- Nb2VTe4 (C2/m, #12): ML-r2SCAN second-order elastic constant C44 49.8 GPa
- BiNb2SbO8 (Cmmm, #65): ML-r2SCAN electron DOS mass m_de 2.18 mₑ
- Cs2MgS2 (Ibam, #72): ML-r2SCAN + SOC conduction-band spin splitting Δ_c 0.0 meV
- Ta12Ga3Ge2Mo (P-6m2, #187): ML-r2SCAN bare conduction-electron plasma energy E_p 2.82 eV